{"formula": "monolayer BiOCl on IrO2(110)", "xc": "ML-r²SCAN+rVV10 with HSE06 band edges", "remark": "this method failed a lab check", "ΦBn [eV]": 0.33}